Machine-learning estimates, not calculations

We ran ML-HSE06 on Mg on the Hf sublattice and Mo at a site normally held by Hf on neighbouring sites in polar orthorhombic HfO2 and found that its complex binding energy, Mg_Hf(-2) + Mo_Hf(-2) → Mg_Hf–Mo_Hf(-4) is -0.47 eV.